Rough figures, taken from calculations and perturbed at random

With approximate HSE, we obtain for the (Nb_{Hf}–S_{O}) defect complex in baddeleyite-type HfO2 (remark: a level of Nb_Hf–S_O may be missing) an Eb for (Nb_{Hf}–S_{O})′ from Nb_{Hf}′ + S_{O}^× (positive if bound) of 0.29 eV.